Estimates for ideal, clean interfaces

Cu (110) [Fm$\bar{3}$m]/FeAl$_3$Si$_2$ (001) [Pbcn]
functional: ML-predicted r2SCAN+rVV10
work of separation: 3.46 J m-2

AgMg (110)/MnP-type PdSi (111) interface
functional: ML-predicted r2SCAN+rVV10
remark: this method has passed no lab check, and failed one on pairs that react
work of separation: 2.18 J m-2

Co (0001)/rutile-type RuO$_2$ (100) interface
functional: ML-predicted r2SCAN+rVV10
remark: this method has passed no lab check, and failed one on pairs that react
work of separation: 3.08 J m-2

Pd (110) [Fm$\bar{3}$m]/Ca$_2$PI (0001) [R$\bar{3}$m]
functional: ML-predicted r2SCAN+rVV10
remark: this method failed a lab check: work of separation
work of separation: 1.04 J m-2

Ti$_3$Al (10$\bar{1}$0) [P6$_3$/mmc]/MnAs (10$\bar{1}$0) [P6$_3$/mmc]
functional: ML-predicted r2SCAN+rVV10
work of separation: 2.99 J m-2

PtAl (110) [P2$_1$3]/TaON (100) [P2$_1$/c]
functional: ML-predicted r2SCAN+rVV10
remark: this method failed a lab check: work of separation
work of separation: 1.93 J m-2

Pb (100) [Fm$\bar{3}$m]/AlB$_2$ (0001) [P6/mmm]
functional: ML-predicted r2SCAN+rVV10
work of separation: 1.25 J m-2

NdCd (110) [Pm$\bar{3}$m]/Ir$_2$P (111) [Fm$\bar{3}$m]
functional: ML-predicted r2SCAN+rVV10
work of separation: 3.29 J m-2

HfMo$_2$ (110) [Fd$\bar{3}$m]/PtCoO$_2$ (0001) [R$\bar{3}$m]
functional: ML-predicted r2SCAN+rVV10
work of separation: 6.83 J m-2

Tl (0001)/TiO$_2$ (001) (brookite type) interface
functional: ML-predicted r2SCAN+rVV10
remark: this method failed a lab check: a work of adhesion's change between two substrates
work of separation: 0.5 J m-2

Cr$_3$C$_2$ (001) [Pnma]/TaN (10$\bar{1}$0) [P$\bar{6}$2m]
functional: ML-predicted r2SCAN+rVV10
work of separation: 5.66 J m-2

Pm-3m YPd3(100) on Fm-3m Rh(100)
functional: ML-predicted r2SCAN+rVV10
work of separation: 4.05 J m-2

P6/mmm YSi2(10-11) on Im-3m Nb(110)
functional: ML-predicted r2SCAN+rVV10
work of separation: 3.44 J m-2

TaN (10$\bar{1}$0) [P$\bar{6}$2m]/IrSi (101) [Pnma]
functional: ML-predicted r2SCAN+rVV10
work of separation: 3.76 J m-2

RbCaF$_3$ (100) [Pm$\bar{3}$m]/HfPdSn (100) [F$\bar{4}$3m]
functional: ML-predicted r2SCAN+rVV10
work of separation: 0.94 J m-2

Zr (0001) [P6$_3$/mmc]/LaGaO$_3$ (110) [Pnma]
functional: ML-predicted r2SCAN+rVV10
remark: this method failed a lab check: work of separation
work of separation: 2.77 J m-2

Zr (0001)/TaN-terminated TaN (11$\bar{2}$1) (ε-TaN type) interface
functional: ML-predicted r2SCAN+rVV10
remark: this method has passed no lab check, and failed one on pairs that react
work of separation: 4.19 J m-2

Nb$_3$Si$_2$ (100) [P4/mbm]/PtSb (10$\bar{1}$0) [P6$_3$/mmc]
functional: ML-predicted r2SCAN+rVV10
work of separation: 2.52 J m-2

TbHg (111) [Pm$\bar{3}$m]/ScS (100) [Fm$\bar{3}$m]
functional: ML-predicted r2SCAN+rVV10
work of separation: 1.38 J m-2

LuMg (111) [Pm$\bar{3}$m]/Ga$_2$O$_3$ (10$\bar{1}$1) [R$\bar{3}$c]
functional: ML-predicted r2SCAN+rVV10
remark: this method failed a lab check: work of separation
work of separation: 3.95 J m-2

Ni$_3$N (10$\bar{1}$1) [P6$_3$22]/MoSe$_2$ (0001) [P6$_3$/mmc]
functional: ML-predicted r2SCAN+rVV10
remark: this method failed a lab check: work of separation
work of separation: 1.53 J m-2

Ti$_5$Si$_4$ (001) [P4$_1$2$_1$2]/AgInTe$_2$ (001) [I$\bar{4}$2d]
functional: ML-predicted r2SCAN+rVV10
remark: this method failed a lab check: work of separation
work of separation: 2.39 J m-2

TaN (100) [Fm$\bar{3}$m]/CdTe (100) [F$\bar{4}$3m]
functional: ML-predicted r2SCAN+rVV10
remark: this method failed a lab check: work of separation
work of separation: 0.73 J m-2

NbIr$_3$ (111) [Pm$\bar{3}$m]/ThIr$_5$ (0001) [P6/mmm]
functional: ML-predicted r2SCAN+rVV10
work of separation: 5.76 J m-2